Estimated by a model fitted to DFT

## cubic LaPd3(100) on a rhombohedral KDyS2(0001) substrate
ML-r2SCAN+rVV10 results
remark: this method failed a lab check: work of separation
work of separation: 0.5 J m-2

## tetragonal Pt2Si(112) on a tetragonal Mo2B(001) substrate
ML-r2SCAN+rVV10 results
work of separation: 4.3 J m-2